These calculated values have been blurred a little, so none is exact.

Checked the approximate r2SCAN meta-GGA migration barrier in all three dimensions for the Sc–vacancy pair moving on the Y sublattice in bixbyite yttrium(III) oxide (Ia-3, #206, q = -3) and got 2.80 eV.
In approximate r2SCAN meta-GGA, the (0 0 1) in-plane migration barrier associated with the Ge–vacancy pair moving on the Si sublattice in 4H-carborundum (P63mc, #186, q = -2, unpaired electrons: 2) is about 2.86 eV.
The migration barrier in all three dimensions obtained with approximate r2SCAN meta-GGA for H diffusing interstitially in bixbyite yttrium(III) oxide (Ia-3, #206, q = -1) (remark: The lowest form's or the saddle's largest moves, in the smaller cell and then in HSE06, add up to over 0.8 Å, so HSE06's value is less sure) is about 2.3 eV.
This section concerns the Zr–vacancy pair moving on the Ga sublattice in β-gallia (C2/m, #12, q = -2) (remark: r2SCAN's barrier changed by -0.36 eV from the smaller supercell to the larger, so it may not be converged in the cell's size), whose migration energy (Em) parallel to [0 1 0] in approximate r2SCAN meta-GGA is about 2.25 eV.
In the case of the La–vacancy pair moving on the Y sublattice in bixbyite yttrium(III) oxide (Ia-3, #206, q = -3), the migration barrier in all three dimensions from approximate HSE06 hybrid DFT is about 2.7 eV.
